| Formula | Functional | Remark | Gravimetric density [g/cm^3] |
|---|---|---|---|
| amorphous Sn60Zn25In15 oxide | ML-r²SCAN+rVV10 | a learned potential made the glass | 6.5 |
| a-ZnSnNbOx (Zn:Sn:Nb = 59:26:15) | ML-r²SCAN+rVV10 | a learned potential made the glass | 5.9 |
| a-In–Ge–Se (28 at.% In, 26 at.% Ge and 46 at.% Se) | ML-r²SCAN+rVV10 | a learned potential made the glass | 5.4 |
| a-InHfZrOx (In:Hf:Zr = 46:28:26) | ML-r²SCAN+rVV10 | a learned potential made the glass | 7.2 |